Surrogate-model predictions

{"formula": "orthorhombic Fe3C(110)/CuAu-I-type MnPt(101) stack", "xc": "ML-estimated r2SCAN+rVV10", "work of separation (WoS) [J m⁻²]": 3.58}
{"formula": "Pnma Ir3Si4(100) on Fd-3m ZnAl2O4(100)", "xc": "ML-estimated r2SCAN+rVV10", "remark": "this method failed a lab check: work of separation", "work of separation (WoS) [J m⁻²]": 2.53}